Estimates for ideal, clean interfaces

Q: What does ML-predicted r²SCAN+rVV10 give for a PtSe2(0001)/Sn(110) stack?
A: The work of separation is 0.53 J/m².

Task: estimate the ML-predicted r²SCAN+rVV10 result for NiSi(011) with a Ce(001) overlayer (remark: this method has passed no lab check, and failed one on pairs that react).
Answer: work of separation 3.34 J/m²

Task: estimate the ML-predicted r²SCAN+rVV10 result for Ta2C(0001) with a Re(0001) overlayer (remark: this method has passed no lab check, and failed one on pairs that react).
Answer: work of separation 5.77 J/m²

Task: estimate the ML-predicted r²SCAN+rVV10 result for a Pt(100)/K(111) stack.
Answer: work of separation 1.96 J/m²

Task: estimate the ML-predicted r²SCAN+rVV10 result for P4/mbm Nb3B2(100) on I-42d AgGaTe2(101) (remark: this method failed a lab check: work of separation).
Answer: work of separation 2.44 J/m²

Task: estimate the ML-predicted r²SCAN+rVV10 result for Fm-3m NdTe(100) on Fm-3m LaMg3(111).
Answer: work of separation 1.13 J/m²

Q: What does ML-predicted r²SCAN+rVV10 give for a HfTe3(001)/Hf3AlN(021) stack?
A: The work of separation is 1.8 J/m².

Q: What does ML-predicted r²SCAN+rVV10 give for a Ni3N(10-11)/KH(100) stack (remark: this method failed a lab check: work of separation)?
A: The work of separation is 1.39 J/m².